Estimates, from a fitted model

props['RbIn2']['ML-estimated melting point'] = '768 K'
Specification: ML-estimated melting point of PdAl₄, 1000 kelvins
Mg₂Hf; ML-estimated melting temperature; 1550 K
Room-temperature ML-estimated T_m of Sr2La2ZnW2O12: 2381 K
RhOs₄ is known to have a room-temperature ML-estimated melting point T_m of 3164 K.